Surrogate-model predictions

formula; theory; remark; W_sep [J m-2]
P42/mnm Ti2N(110) on P42/mnm TaO2(100); ML-r2SCAN+rVV10; -; 2.56
cubic tantalum nitride (100) on top of hexagonal Zr₅Si₃(101̄0); ML-r2SCAN+rVV10; -; 3.35
P6/mmm ZrB2(10-11) on I4/m Zr5Te4(110); ML-r2SCAN+rVV10; -; 1.61
copper(001) deposited on lanthanum aluminate (101̄0); ML-r2SCAN+rVV10; this method failed a lab check: a work of adhesion's change between two substrates; 1.01
Pnma Ni2Si(100) on Fm-3m NbC(100); ML-r2SCAN+rVV10; -; 3.39
orthorhombic YGe₃(010) on top of cubic gallium phosphide (100); ML-r2SCAN+rVV10; this method failed a lab check: work of separation; 2.54
Fd-3m YPt2(110) on C2/m Zn2V2O7(021); ML-r2SCAN+rVV10; this method failed a lab check: work of separation; 2.11
trigonal zirconium disulfide (0001) on top of orthorhombic platinum dioxide (010); ML-r2SCAN+rVV10; -; 0.31
body-centered tetragonal indium(101) on top of tetragonal Ba₂ZrO₄(110); ML-r2SCAN+rVV10; this method failed a lab check: work of separation; 0.72
monoclinic lutetium niobate (010) on top of tetragonal rubidium tetrafluoroaluminate (001); ML-r2SCAN+rVV10; -; 0.21
Cu₃Au(111) deposited on V-ended SrVO₃(001); ML-r2SCAN+rVV10; this method has passed no lab check, and failed one on pairs that react; 1.19
cubic Laves phase PrPt₂(110) on top of orthorhombic lanthanum gallate (001); ML-r2SCAN+rVV10; this method failed a lab check: work of separation; 2.15
fcc palladium(111) on top of orthorhombic IrGe(001); ML-r2SCAN+rVV10; -; 3.4
tetragonal Ba₂Nb₅O₉(001) on top of cubic cesium lead bromide (100); ML-r2SCAN+rVV10; this method failed a lab check: work of separation; 0.98
silver(001) deposited on B-ended ditantalum boride (001); ML-r2SCAN+rVV10; this method has passed no lab check, and failed one on pairs that react; 2.72
AlB2-type yttrium disilicide (101̄1) on top of orthorhombic bismuth sulfide (100); ML-r2SCAN+rVV10; this method failed a lab check: work of separation; 0.62
trigonal Zr₅Te₆(101̄0) on top of orthorhombic platinum silicide (100); ML-r2SCAN+rVV10; -; 1.63
tetragonal yttrium disilicide (001) on top of fcc palladium(111); ML-r2SCAN+rVV10; -; 4.09
cubic hafnium dodecaboride (100) on top of hexagonal zirconium diboride (112̄0); ML-r2SCAN+rVV10; -; 4.58
Fm-3m NbN(100) on R-3m Bi(01-12); ML-r2SCAN+rVV10; -; 0.98
trigonal germanium dioxide (101̄1) on top of cubic calcium oxide (100); ML-r2SCAN+rVV10; -; 1.81
tetragonal Zr₃Te(101) on top of hexagonal chromium antimonide (101̄0); ML-r2SCAN+rVV10; -; 2.24
orthorhombic copper germanium telluride (121) on top of L10 NbIr(101); ML-r2SCAN+rVV10; -; 2.35
orthorhombic LaRh(001) on top of perovskite Ti₃AlC(111); ML-r2SCAN+rVV10; -; 2.93
Pm-3n Mo3Ga(111) on Fm-3m Mg2Si(111); ML-r2SCAN+rVV10; this method failed a lab check: work of separation; 2.47
tetragonal Cr₅B₃(112) on top of trigonal lanthanum oxyselenide (011̄1); ML-r2SCAN+rVV10; this method failed a lab check: work of separation; 1.85
Cmcm V2B3(010) on P21/c As2Se3(010); ML-r2SCAN+rVV10; this method failed a lab check: work of separation; 2.52
Pnma Ni2Si(001) on P2/c GdTaO4(001); ML-r2SCAN+rVV10; this method failed a lab check: work of separation; 1.59
tetragonal dinickel boride (101) on top of bcc molybdenum(100); ML-r2SCAN+rVV10; -; 5.25
post-perovskite CaPtO₃(010) on top of trigonal hafnium disulfide (0001); ML-r2SCAN+rVV10; -; 1.04
hexagonal Ta₅N₆(101̄0) on top of C49 zirconium disilicide (021); ML-r2SCAN+rVV10; -; 2.92
hexagonal rhenium(0001) on top of cubic antiperovskite Ca₃PN(110); ML-r2SCAN+rVV10; this method failed a lab check: work of separation; 1.29